Estimated by a model fitted to DFT

Calculations on a Bi_Ge substitution paired with interstitial Ge in SiGe, ordered as zinc blende (the real alloy is random) with ML-estimated HSE06 yield a binding energy associated with Bi_Ge(+1) + Ge_i(0) + e⁻ → Bi_Ge–Ge_i(0) of 0.18 eV. With ML-predicted HSE06, we obtain for the Mo_Sr-Mo_Ti complex in tetragonal SrTiO3 (remark: shallow levels aren't counted) a location of ε(+2/+1) above the valence band edge of 2.95 eV. Calculations on a Cl atom occupying a C site paired with F in place of one C atom in 4H-SiC with ML-HSE06 (remark: shallow levels aren't counted) yield a thermodynamic charge transition level (+1/0) from the valence band of 2.46 eV. Calculations on Zr on Be's site next to Zr on Be's site in wurtzite BeO (P63mc) with ML-HSE06 yield a binding energy in the neutral charge state of 2.07 eV.